Machine-learning estimates, not calculations

crystal & symmetry & case & theory & remark & result \\
\hline
ZnTe & F-43m & interstitially diffusing Be carrying total charge +2, zinc-blende & ML-predicted HSE06 & - & migration energy 0.55 eV \\
wurtzite AlN & P63mc & Sn at an Al site beside a Mn atom occupying an Al site & ML-predicted HSE06 & - & complex binding energy for total charge -2 -0.21 eV \\
4H-SiC & P63mc & Al on Si's site next to interstitial Li & ML-HSE06 & - & charge-neutral pair binding energy 3.74 eV \\
C-type Y2O3 & - & first-neighbour pair formed by substitutional Mo on the Y site and the In-on-Y substitution & estimated HSE06 & shallow levels aren't counted & +2/+1 ionization level above the VBM 2.61 eV \\
monoclinic HfO2 & - & carbon at a hafnium site paired with calcium at a hafnium site & surrogate HSE06 & shallow levels aren't counted & +2/+1 thermodynamic level (from VBM) 0.48 eV \\
beta-Si3N4 & P63/m & Li on Si's site next to Si on N's site & ML-estimated HSE06 & - & binding energy (positive if they attract) (Li_Si(0) + Si_N(+1) → Li_Si–Si_N(+1)) 6.55 eV \\
zinc-blende GaAs & - & As-on-Ga substitution paired with a vacancy left by a missing Ga atom at nearest-neighbour distance & ML-estimated HSE06 & shallow levels aren't counted & ε(+1/0) − E_V 0.09 eV \\
wurtzite GaN & - & Y on Ga's site next to interstitial H & ML-HSE06 & shallow levels aren't counted & +1/-1 level relative to the VBM 2.83 eV \\
Ge-I & - & I on the Ge sublattice in the first coordination shell of the Li_i defect & ML-HSE06 & - & complex binding energy for total charge +2 0.15 eV \\
GeO2 & - & vacancy-mediated C_O (V_O partner) in charge state 0, α-quartz & ML-predicted HSE06 & - & kinetic barrier to long-range diffusion 3.13 eV \\
θ-Al2O3 & - & extra, interstitial Ni atom beside a vacancy on the O site & ML-HSE06 & shallow levels aren't counted & transition level for +4/+3 relative to the VBM 1.31 eV \\
rutile (TiO2) & - & nearest-neighbor pair of interstitial copper and tin replacing a titanium atom & surrogate HSE06 & - & energy released by the reaction Sn_Ti(0) + Cu_i(+3) → Sn_Ti–Cu_i(+3) -0.01 eV \\
2H-MoS2 & P63/mmc & O_i interstitial beside a B_Mo substitution & surrogate HSE06 & shallow levels aren't counted & ε(0/-1) above the valence band maximum 0.32 eV \\
antiferrodistortive SrTiO3 & - & I on the O sublattice with a vacancy on the O sublattice as its nearest neighbour & estimated HSE06 & - & neutral complex dissociation energy 0.31 eV \\
YF3 & Pnma & S(i) in charge state -2, orthorhombic & ML-HSE06 & - & migration barrier 0.97 eV \\
Si2N2O & Cmc21 & interstitial Ti diffusion, orthorhombic, charge 0 & surrogate r2SCAN & - & migration barrier 0.73 eV \\
AlAs & - & Zr interstitial, q = +2, zinc-blende & surrogate HSE06 & - & long-range migration barrier 1.87 eV \\
diamond cubic Si & Fd-3m & substitutional Bi on the Si site with an interstitial Mn atom as its nearest neighbour & ML-predicted HSE06 & shallow levels aren't counted & location of ε(+1/0) above the valence band edge 0.83 eV \\
HfZrO4 & Pc & Ag in place of one Zr atom next to Ti at a Hf site, an ordered alloy & ML-estimated HSE06 & - & pair binding energy at total charge -3 0.36 eV \\
zinc-blende GaP & - & As(i)(0) & ML-r2SCAN & - & long-range migration barrier 0.67 eV \\
h-BN & - & one Li atom in an interstitial position next to substitutional C on the B site & ML-predicted HSE06 & - & binding energy for C_B(0) + Li_i(0) → C_B–Li_i(0) 1.91 eV \\
α-quartz SiO2 & - & As on Si's site next to interstitial Cu & surrogate HSE06 & - & binding energy with pair and constituents neutral 4.34 eV \\
c-BAs & - & complex of Ca substituting for B and Ge at a site normally held by B at nearest-neighbour separation & ML-estimated HSE06 & - & binding energy of the pair in charge state 0 0.35 eV \\
zircon, ZrSiO4 & - & Sr_Zr-V_Si complex & ML-predicted HSE06 & - & defect-pair binding energy for Sr_Zr(0) + v_Si(0) → Sr_Zr–v_Si(0) 2.06 eV \\
zinc-blende InP & - & Ru_int in charge state +3 & ML-predicted r2SCAN & - & migration barrier 1.43 eV \\
bixbyite In2O3 & - & V_In-O_i pair & surrogate HSE06 & - & binding energy (Fermi level at mid-gap) 1.73 eV \\
α-SnO & P4/nmm & Al_Sn-As_Sn complex & ML-predicted HSE06 & - & charge-conserving binding energy for Al_Sn(0) + As_Sn(+1) → Al_Sn–As_Sn(+1) 0.17 eV \\
GaSb & - & interstitially diffusing Co in the 0 charge state, zinc-blende & estimated r2SCAN & - & kinetic barrier to long-range diffusion 0.28 eV \\
β-Ga2O3 & - & niobium substituting for gallium paired with an extra, interstitial lithium atom & ML-predicted HSE06 & - & energy released by the reaction Nb_Ga(0) + Li_i(+1) → Nb_Ga–Li_i(+1) 0.1 eV \\
crystalline InGaZnO4, with Ga and Zn ordered in rows & - & As substituting for O paired with a Sr atom occupying an In site & surrogate HSE06 & - & equilibrium binding energy at the valence band's top 1.62 eV \\
rutile SnO2 & - & Cl occupying one O site next to Al at a site normally held by Sn & ML-estimated HSE06 & - & charge-neutral pair binding energy 3.19 eV \\
2H-WS2 & P63/mmc & first-neighbour pair formed by the S vacancy and Ca at a site normally held by W & ML-predicted HSE06 & shallow levels aren't counted & transition level for -1/-2 relative to the VBM 0.96 eV \\